Estimated by a model fitted to DFT

1. Bi2O2Te(101) covered by Si(111): ML-estimated r2SCAN+rVV10 ideal work of separation 1.69 J m-2
2. Ba4As2O(101) covered by LaRh2(111): ML-estimated r2SCAN+rVV10 (remark: this method failed a lab check: work of separation) ideal work of separation 1.5 J m-2
3. Fm-3m Pt(111) on Amm2 BaTiO3(100): ML-estimated r2SCAN+rVV10 (remark: this method failed a lab check: work of separation) ideal work of separation 1.47 J m-2
4. F-43m AlSb(110) on R-3 ZnSnF6(11-20): ML-estimated r2SCAN+rVV10 ideal work of separation 1.09 J m-2
5. MgI2(0001) covered by NbSe3(001): ML-estimated r2SCAN+rVV10 (remark: this method failed a lab check: work of separation) ideal work of separation 0.21 J m-2
6. Rh2O3(100) covered by Cu(100): ML-estimated r2SCAN+rVV10 (remark: this method failed a lab check: work of separation) ideal work of separation 2.46 J m-2
7. AgScSe2(10-10) covered by Ag3Sn(100): ML-estimated r2SCAN+rVV10 (remark: this method failed a lab check: work of separation) ideal work of separation 0.88 J m-2
8. LiCl(100) covered by SrTiO3(110): ML-estimated r2SCAN+rVV10 ideal work of separation 0.64 J m-2
9. ZnIn2Te4(100) covered by AgGaSe2(101): ML-estimated r2SCAN+rVV10 ideal work of separation 0.48 J m-2
10. Fm-3m Ca(110) on I4/mmm Dy2O2Te(103): ML-estimated r2SCAN+rVV10 (remark: this method failed a lab check: work of separation) ideal work of separation 1.41 J m-2
11. MoSe2(0001) covered by ZrTe2(0001): ML-estimated r2SCAN+rVV10 (remark: this method failed a lab check: work of separation) ideal work of separation 0.3 J m-2
12. I4/mmm TiGa3(112) on Cmc21 Ge2ON2(110): ML-estimated r2SCAN+rVV10 (remark: this method failed a lab check: work of separation) ideal work of separation 2.22 J m-2
13. Nb2AlC(0001) covered by Ni3S2(10-11): ML-estimated r2SCAN+rVV10 ideal work of separation 3.71 J m-2
14. Sr(001)/ReB2(10−10) (rhenium diboride type): ML-estimated r2SCAN+rVV10 (remark: this method has passed no lab check, and failed one on pairs that react) ideal work of separation 2.35 J m-2
15. Be(0001)/Y2SiO5(−111) (X2 oxyorthosilicate type): ML-estimated r2SCAN+rVV10 (remark: this method failed a lab check: a work of adhesion's change between two substrates) ideal work of separation 1.27 J m-2
16. CsPbF3(110) covered by InGaP2(112) [zincblende (110)]: ML-estimated r2SCAN+rVV10 ideal work of separation 0.56 J m-2
17. InGaSb2(001) [zincblende (100)] covered by TaB(010): ML-estimated r2SCAN+rVV10 (remark: this method failed a lab check: work of separation) ideal work of separation 3.13 J m-2
18. Pd(111) on CaMoO4(112) (scheelite structure): ML-estimated r2SCAN+rVV10 (remark: this method failed a lab check: a work of adhesion's change between two substrates) ideal work of separation 0.81 J m-2
19. P63/mcm Y5Ge3(0001) on P63/mmc Ta4AlC3(0001): ML-estimated r2SCAN+rVV10 ideal work of separation 3.41 J m-2
20. Rb2Se(110) covered by Ga2AsP(100) [zincblende (110)]: ML-estimated r2SCAN+rVV10 ideal work of separation 0.71 J m-2
21. InGaP2(112) [zincblende (110)] covered by TiTe2(0001): ML-estimated r2SCAN+rVV10 (remark: this method failed a lab check: work of separation) ideal work of separation 0.26 J m-2
22. Sb2TeSe2(0001) covered by RbSmS2(0001): ML-estimated r2SCAN+rVV10 ideal work of separation 0.27 J m-2
23. Zr(0001)/SrO-terminated SrTiO3(001) (cubic perovskite type): ML-estimated r2SCAN+rVV10 (remark: this method failed a lab check: a work of adhesion's change between two substrates) ideal work of separation 1.69 J m-2
24. C2/c LuNbO4(010) on Pca21 ZrO2(100): ML-estimated r2SCAN+rVV10 ideal work of separation 2.93 J m-2
25. Cmcm HfGe2(010) on Pm-3m LaZn(100): ML-estimated r2SCAN+rVV10 ideal work of separation 3.06 J m-2
26. Sc(0001)/RuB2(110) (ruthenium diboride type): ML-estimated r2SCAN+rVV10 (remark: this method has passed no lab check, and failed one on pairs that react) ideal work of separation 4.77 J m-2
27. Si(100) covered by Sr4P2O(001): ML-estimated r2SCAN+rVV10 ideal work of separation 1.42 J m-2
28. SrTl(111) covered by V3Sn(100): ML-estimated r2SCAN+rVV10 ideal work of separation 1.94 J m-2
29. Au(111) covered by Ti3Al(20-21): ML-estimated r2SCAN+rVV10 ideal work of separation 3.84 J m-2
30. BaO(100) covered by TiH2(112): ML-estimated r2SCAN+rVV10 (remark: this method failed a lab check: work of separation) ideal work of separation 1.44 J m-2
31. Fm-3m Rh(110) on R-3m KYS2(10-14): ML-estimated r2SCAN+rVV10 (remark: this method failed a lab check: work of separation) ideal work of separation 1.52 J m-2
32. K2PdCl4(100) covered by Ag(110): ML-estimated r2SCAN+rVV10 (remark: this method failed a lab check: work of separation) ideal work of separation 0.48 J m-2